# Values estimated by a neural network for materials that may not exist

Task: estimate the ML-DFT-r2SCAN result for Ca2Zn5P3N2 [I4/mmm].
Answer: ħω_p 2.75 eV

Q: What does ML-r²SCAN+rVV10 give for BaZnF4(110) covered by Cu2CdSiTe4(103) (remark: this method failed a lab check)?
A: The work of separation (WoS) is 0.54 J m⁻².

Task: estimate the ML-r²SCAN+rVV10 result for CaSb2S4 [R-3m].
Answer: shear modulus of elasticity 22.7 GPa

Task: estimate the ML-r²SCAN+rVV10 and HSE06 result for EuAl2Cl8 [P2/c].
Answer: ε(0) 4.78

Task: estimate the ML-DFT-HSE06 result for a (211)-oriented SnO2 surface [P4_2/mnm] (from the bulk band edges).
Answer: ionization potential (IP) 8.77 eV

Q: What does ML-DFT-r2SCAN give for In5Ge3 [P2_1/m]?
A: The predicted bandgap energy is 0.00 eV.

Task: estimate the ML-r²SCAN+rVV10 with HSE06 band edges result for the Li2SiO3(100)–W(110) interface.
Answer: Schottky barrier to the conduction band 2.63 eV

Task: estimate the ML-r²SCAN and HSE06 result for KBa3TaBr2F10 [P-1].
Answer: ε(0) 9.2